Machine-learning estimates, not calculations

## Fm-3m NbN(100) on R-3m KLaS2(0001)
surrogate r²SCAN+rVV10 results
remark: this method failed a lab check: work of separation
work of separation: 0.27 J/m²

## tetragonal CoGa3(001)/rutile RuO2(110) interface
surrogate r²SCAN+rVV10 results
work of separation: 2.37 J/m²

## tetragonal NbTe4(100)/monoclinic LuTaO4(11-1) interface
surrogate r²SCAN+rVV10 results
remark: this method failed a lab check: work of separation
work of separation: 0.36 J/m²

## monoclinic NbSb2(20-1)/C15 ZrW2(100) interface
surrogate r²SCAN+rVV10 results
work of separation: 3.19 J/m²